ML-r²SCAN+U predicts that Ca6Sc5O15 (space group P2_1) has a formation energy of -3.33 eV per atom.
ML-r²SCAN+rVV10 gives K3Ir4Zn4 (space group I4/mmm) a formation energy of 0.02 eV per atom.
ML-DFT (r2SCAN) gives Ca2LaLiS4 (space group P2/m) a formation energy of -2.25 eV per atom.
ML-r²SCAN+rVV10 gives RbBeInSe3 (space group C2/c) a formation energy of -1.00 eV per atom.